Properties predicted by machine learning for possibly hypothetical materials:

We ran ML-r2SCAN with HSE06 band edges on the VPd₂/InAlP₂(110) metal-semiconductor junction (remark: this method failed a lab check) and found that its electron injection barrier is 1.1 eV.
We ran ML-r2SCAN+rVV10 on MnGe2S4 in C2/m and found that its bulk modulus B_0 is 33 GPa.